At the ML-r2SCAN with HSE06 band edges level, F on the O site (FO) in tetragonal SrMoO4 in I4_1/a (remark: further charges may be stable) shows a transition level above valence band (+1/0) of 3.77 eV. According to ML-HSE06, an O-site vacancy (VO) in monoclinic Pb3SiO5 in P2_1 (remark: further charges may be stable) has a transition level above valence band (+1/0) of 2.04 eV. At the ML-HSE06 level, Ca on the Na site (CaNa) in monoclinic Na3SbSe2S2 in C2 (remark: further charges may be stable) shows a transition level above valence band (+1/0) of 2.04 eV. According to ML-r2SCAN with HSE06 band edges, a N self-interstitial (N_i) in orthorhombic BiFeN2 in Pmc2_1 (remark: further charges may be stable) has a transition level above valence band (+1/0) of 0.82 eV. At the ML-HSE06 level, Si on the O site (SiO) in triclinic CrO3 in P-1 (remark: further charges may be stable) shows a transition level above valence band (+1/0) of 2.45 eV. At the ML-HSE06 level, As on Ge's site in GeSe2 in Fdd2 (remark: further charges may be stable) shows a transition level above valence band (+1/0) of 1.29 eV. According to ML-r2SCAN with HSE06 band edges, Pm on the Li site (PmLi) in orthorhombic LiInO2 in Fmmm (remark: further charges may be stable; 4f levels left out) has a transition level above valence band (+1/0) of 3.38 eV. At the ML-DD-RSH-CAM level, an I-site vacancy (VI) in orthorhombic Ba(OH)I in Pnma (remark: further charges may be stable) shows a transition level above valence band (+1/0) of 5.00 eV. At the ML-r2SCAN+rVV10 with HSE06 band edges level, a Se self-interstitial (Se_i) in monoclinic Cd3Te2Se in Cc (remark: further charges may be stable) shows a transition level above valence band (+1/0) of 0.22 eV. At the ML-HSE06 level, Br on Se's site in Na2Se in Fm-3m (remark: further charges may be stable) shows a transition level above valence band (+1/0) of 2.99 eV. According to ML-DD-RSH-CAM, a S-site vacancy (VS) in monoclinic Na2YScS4 in P2/m (remark: further charges may be stable) has a transition level above valence band (+1/0) of 3.13 eV. According to ML-DD-RSH-CAM, N on the O site (NO) in triclinic Sr4Hf3SnO12 in P-1 (remark: further charges may be stable) has a transition level above valence band (+1/0) of 2.43 eV. According to ML-r2SCAN with HSE06 band edges, N on O's site in CaO in Fm-3m (remark: further charges may be stable) has a transition level above valence band (+1/0) of 1.06 eV. At the ML-HSE06 level, a Cd self-interstitial (Cd_i) in tetragonal ordered Zn0.5Cd0.5Se in I-42d (remark: further charges may be stable) shows a transition level above valence band (+1/0) of 1.87 eV. At the ML-DD-RSH-CAM level, Zr on the Bi site (ZrBi) in monoclinic Bi2Se3 in C2/m (remark: further charges may be stable) shows a transition level above valence band (+1/0) of 0.80 eV. According to ML-DD-RSH-CAM, La on the As site (LaAs) in monoclinic NiB48As8 in Cm (remark: further charges may be stable) has a transition level above valence band (+1/0) of 0.65 eV. According to ML-HSE06, In on the Cd site (InCd) in hexagonal CdS in P6_3mc (remark: further charges may be stable) has a transition level above valence band (+1/0) of 2.18 eV. According to ML-r2SCAN with HSE06 band edges, Br on the O site (BrO) in monoclinic Li4PtGeO6 in C2 (remark: further charges may be stable) has a transition level above valence band (+1/0) of 2.72 eV. At the ML-HSE06 level, Al on Zn's site in ZnSO3·5H2O in P1 (remark: further charges may be stable) shows a transition level above valence band (+1/0) of 5.13 eV. At the ML-HSE06 level, F on O's site in La2MoO6 in P42/mnm (remark: further charges may be stable) shows a transition level above valence band (+1/0) of 2.73 eV. At the ML-r2SCAN with HSE06 band edges level, a Cd self-interstitial (Cd_i) in tetragonal C6H13CdNO9 in I-4m2 (remark: further charges may be stable) shows a transition level above valence band (+1/0) of 3.75 eV. According to ML-r2SCAN with HSE06 band edges, S on Zn's site in Zn4HgS5 in I4/mcm (remark: further charges may be stable) has a transition level above valence band (+1/0) of 0.65 eV. At the ML-HSE06 level, Cl on the O site (ClO) in cubic ordered Mg0.25Cd0.75O in P-43m (remark: further charges may be stable) shows a transition level above valence band (+1/0) of 1.79 eV. According to ML-r2SCAN with HSE06 band edges, O vacancy in Zn12W11TeO48 in C2 (remark: further charges may be stable) has a transition level above valence band (+1/0) of 2.90 eV. At the ML-r2SCAN+rVV10 with HSE06 band edges level, Te on Sb's site in SbO(AsO4) in P4/n (remark: further charges may be stable) shows a transition level above valence band (+1/0) of 3.19 eV. According to ML-HSE06, an O self-interstitial (O_i) in monoclinic Rb2MoO4 in C2/m (remark: further charges may be stable) has a transition level above valence band (+1/0) of 0.80 eV. According to ML-HSE06, antisite N on the Ge sublattice (NGe) in orthorhombic Ba2Ge5N8 in Pmn2_1 (remark: further charges may be stable) has a transition level above valence band (+1/0) of 1.37 eV. According to ML-r2SCAN with HSE06 band edges, Pm on the Ca site (PmCa) in rhombohedral CaMg(CO3)2 in R-3 (remark: further charges may be stable; 4f levels left out) has a transition level above valence band (+1/0) of 5.45 eV. According to ML-HSE06, antisite Fe on the Mg sublattice (FeMg) in monoclinic AgMgFeS3 in Cm (remark: further charges may be stable) has a transition level above valence band (+1/0) of 0.44 eV. At the ML-HSE06 level, a Se-site vacancy (VSe) in monoclinic CaMgSn2Se4 in P2/m (remark: further charges may be stable) shows a transition level above valence band (+1/0) of 0.39 eV. According to ML-HSE06, Sr on the Hg site (SrHg) in monoclinic Cu2HgGeTeS3 in Cm (remark: further charges may be stable) has a transition level above valence band (+1/0) of 0.01 eV. At the ML-r2SCAN with HSE06 band edges level, Sn on the Bi site (Sn_Bi) in orthorhombic Ca2BiVO6 in Cmc2_1 (remark: further charges may be stable) shows a transition level above valence band (+1/0) of 2.09 eV.